A fitted model's guesses for possibly hypothetical materials (not first-principles results):

Calculations on Sc5In2Bi2 (space group Cmce, No. 64) with ML-DFT (r2SCAN) yield a formation energy per atom of -0.7 eV per atom.
Calculations on Ti3In12Ga4PtO32 (space group C2/m, No. 12) with ML-DFT (r2SCAN) yield an optical dielectric constant of 4.8.